Output of a DFT surrogate for known or invented materials (not first-principles results)

crystal	functional	remark	result
a-Ba2In2O5 in contact with SiGe	ML-r2SCAN with hybrid band edges, after melting in r2SCAN	this method failed a lab check	conduction-edge offset (Ba2In2O5 minus SiGe) 0.22 eV
a-Zr0.8Lu0.2O1.9 in contact with GaN	ML-r2SCAN with hybrid band edges	a learned potential made the glass; this method failed a lab check	conduction-edge offset (Zr0.8Lu0.2O1.9 minus GaN) 1.38 eV
amorphous HfZnO3 on InGaAs2	ML-r2SCAN with hybrid band edges	a learned potential made the glass; this method failed a lab check	conduction-edge offset (HfZnO3 minus InGaAs2) 1.98 eV
a-B0.7Mg0.3O1.35 in contact with 4H-SiC	ML-r2SCAN with hybrid band edges	a learned potential made the glass; this method failed a lab check	conduction-edge offset (B0.7Mg0.3O1.35 minus 4H-SiC) 2.36 eV
a-Sc0.8Sm0.2O0.91N0.39 in contact with 4H-SiC	ML-r2SCAN with hybrid band edges	a learned potential made the glass; this method failed a lab check; 4f levels left out	conduction-edge offset (Sc0.8Sm0.2O0.91N0.39 minus 4H-SiC) -0.01 eV
a-Ge0.6Si0.4O2 in contact with InGaP2	ML-r2SCAN with hybrid band edges	a learned potential made the glass; this method failed a lab check	conduction-edge offset (Ge0.6Si0.4O2 minus InGaP2) 1.92 eV
a-Nb0.7La0.3O2.2 in contact with Si	ML-r2SCAN with hybrid band edges	a learned potential made the glass; this method failed a lab check	conduction-edge offset (Nb0.7La0.3O2.2 minus Si) 0.61 eV
amorphous P0.7Mg0.3O2.05 on GaN	ML-r2SCAN with hybrid band edges	a learned potential made the glass; this method failed a lab check	conduction-edge offset (P0.7Mg0.3O2.05 minus GaN) 4.45 eV
amorphous Al0.6Si0.4O1.7 on Ga2AsP	ML-r2SCAN with hybrid band edges	a learned potential made the glass; this method failed a lab check	conduction-edge offset (Al0.6Si0.4O1.7 minus Ga2AsP) 2.69 eV
amorphous B2Zn2O5 on 4H-SiC	ML-r2SCAN with hybrid band edges	a learned potential made the glass; this method failed a lab check	conduction-edge offset (B2Zn2O5 minus 4H-SiC) 0.29 eV
a-Si0.8Nb0.2O2.1 in contact with ML MoS2	ML-r2SCAN with hybrid band edges	a learned potential made the glass; this method failed a lab check	conduction-edge offset (Si0.8Nb0.2O2.1 minus MoS2) 1.74 eV
a-Hf0.5Sn0.5O1.22N0.52 in contact with ML WS2	ML-r2SCAN with hybrid band edges	a learned potential made the glass; this method failed a lab check	conduction-edge offset (Hf0.5Sn0.5O1.22N0.52 minus WS2) 0.06 eV
a-TiO2 in contact with InP	ML-r2SCAN with hybrid band edges	a learned potential made the glass; this method failed a lab check	conduction-edge offset (TiO2 minus InP) 1.18 eV
a-Ba0.7Ho0.3O1.15 in contact with ML MoS2	ML-r2SCAN with hybrid band edges	a learned potential made the glass; this method failed a lab check; 4f levels left out	conduction-edge offset (Ba0.7Ho0.3O1.15 minus MoS2) 3.05 eV
a-Si2Tb2O7 in contact with ML WS2	ML-r2SCAN with hybrid band edges	a learned potential made the glass; this method failed a lab check; 4f levels left out	conduction-edge offset (Si2Tb2O7 minus WS2) 2.60 eV
amorphous Zr0.9Al0.1O1.19N0.51 on monolayer MoS2	ML-r2SCAN with hybrid band edges	a learned potential made the glass; this method failed a lab check	conduction-edge offset (Zr0.9Al0.1O1.19N0.51 minus MoS2) 1.52 eV